Estimates from a network trained on simulations for materials that may not exist (not calculations)

Compound, Space group, Theory, Estimated least direct gap slope with log volume [eV]
Sr3Cr3P4O16, P-1, ML-r²SCAN+U, 1.22
TiRh2Ag2Se6, C2/m, ML-r²SCAN, 1.56
CaZr2O10P2, Fddd, ML-r²SCAN, -2.67
InZnF5, C2/c, ML-r²SCAN+U, -1.69
C18H20N2NiO4, P-1, ML-r²SCAN+rVV10, 0.98
Rb3HgAu2Br3, P21/c, ML-r²SCAN, 1.85
ZnLi2GeSe4, I-4, ML-r²SCAN, -0.99
WMnBiO6, Cc, ML-r²SCAN+U, 3.14